Estimated by a model fitted to DFT

We ran surrogate HSE06 on the nearest-neighbour configuration of the Hf monovacancy and a single Mn interstitial in baddeleyite-type HfO2 (remark: shallow levels aren't counted) and found that its transition level above valence band (-1/-2) is 2.96 eV. When Li on Hf's site next to Sr on Hf's site in HfZrO4 (Pc) (an ordered alloy) is calculated with surrogate HSE06 (remark: shallow levels aren't counted), the thermodynamic charge transition level (-1/-3) from the valence band is 1.65 eV.